Predictions of a model fitted to DFT for materials that may not exist (not simulated directly).

formula; space group; case; method; remark; result
tetragonal Cu₂CdGeS₄ (copper cadmium germanium sulfide); No. 121; Tb dopant on a Cd site; ML-DD-RSH-CAM; "further charges may be stable; 4f levels left out"; transition level ε(0/+) measured from the VBM 2.09 eV
amorphous Ge28As25Te42Se5; -; -; ML-r2SCAN+D3; a learned potential made the glass; energy of formation per atom 0.07 eV/atom
GaSb/InAs₀.₄₃₇₅P₀.₅₆₂₅, strained to InP (001); -; -; ML-HSE06 + SOC; this method failed a lab check; ΔEc (InAs₀.₄₃₇₅P₀.₅₆₂₅ relative to GaSb) -0.75 eV
tetragonal Al₄GeTe₄; No. 82; -; ML-r2SCAN+rVV10; -; formation energy from the elements -0.41 eV/atom
SrGeO₃/PbZr₀.₅Ti₀.₅O₃, strained to PrScO₃ (001); -; -; an ML model of a dielectric-dependent hybrid + SOC; this method failed a lab check; ΔEc (PbZr₀.₅Ti₀.₅O₃ relative to SrGeO₃) 1.85 eV
stack of two SbReTe₄ monolayers; -; -; ML-r2SCAN+rVV10; this method failed a lab check; W_sep 0.345 J/m²
Y2TiIr3; Immm; -; ML-DFT (r2SCAN); -; bulk modulus 157 GPa
cubic Cu₁₂Te₁₉; No. 216; -; ML-r2SCAN+rVV10; -; shear modulus of elasticity 13.4 GPa
film of hexagonal Pt₂B (0001) on cubic spinel ZnAl₂S₄ (100), fit 2; -; -; ML-r2SCAN+rVV10; this method failed a lab check; ideal work of separation 1.65 J/m²
Ti11H30Se11N10O6; C2/m; -; ML-r2SCAN+rVV10; -; hole effective mass mh* 4.1 m_0
orthorhombic Ca₂LaSiPd₂; No. 33; -; ML-DFT (r2SCAN); -; predicted Eg 0.00 eV
non-crystalline 67.5SiO₂·27.2Ta₂O₅·5.3Sc₂O₃; -; -; ML-DFT (r2SCAN); a learned potential made the glass; predicted energy gap including band tails 3.94 eV
monoclinic BeZnGe₃SeS₁₃; No. 14; -; ML-hybrid DFT (HSE06); -; predicted Eg 2.86 eV
In₀.₁₂₅Al₀.₈₇₅As₀.₅P₀.₅/Al₀.₉₃₇₅Ga₀.₀₆₂₅As₀.₅P₀.₅, strained to GaAs (110); -; -; ML-HSE06 + SOC; this method failed a lab check; ΔEv (In₀.₁₂₅Al₀.₈₇₅As₀.₅P₀.₅ relative to Al₀.₉₃₇₅Ga₀.₀₆₂₅As₀.₅P₀.₅) 0.02 eV
non-crystalline Si₀.₇₁Ba₀.₁₆Al₀.₁₃O₁.₃₈₁N₀.₂₆₃; -; -; ML-DFT (r2SCAN); a learned potential made the glass; static dielectric constant 7.10
non-crystalline 75TiO₂·8.7Ta₂O₅·16.3HfO₂; -; -; ML-r2SCAN+rVV10; a learned potential made the glass; ΔE_form -3.32 eV/atom
Li9Co7Ni6; P63/mmc; -; ML-DFT (r2SCAN); -; intraband plasma frequency 3.93 eV
β-Ga₂O₃/β-Al₁.₅Ga₀.₅O₃, strained to β-Al₂O₃ (001); -; -; an ML model of a dielectric-dependent hybrid + SOC; this method failed a lab check; ΔEv (β-Ga₂O₃ relative to β-Al₁.₅Ga₀.₅O₃) 0.32 eV
tetragonal LiHf₄N₅ (310) surface; No. 87; -; ML-DFT (r2SCAN); -; vacuum work function 2.04 eV
amorphous Ge64Ti21Hf10Te5 oxide; -; -; ML-DFT (r2SCAN); a learned potential made the glass; static dielectric constant 9.4
monoclinic Ba₂SrUS₆; No. 15; -; ML-DFT (r2SCAN); -; hole effective mass mh* 2.70 m_0
hexagonal V₁₀Pb₃Au₃; No. 189; -; ML-DFT (r2SCAN); -; predicted Eg 0.00 eV
CrB on O-terminated diamond(001); -; -; ML-DFT (r2SCAN); -; interface energy per unit area -1.33 J/m²
film of face-centered cubic Pt (111) on defect chalcopyrite ZnAl₂Se₄ (100); -; -; ML-r2SCAN+rVV10; this method failed a lab check; ideal work of separation 1.64 J/m²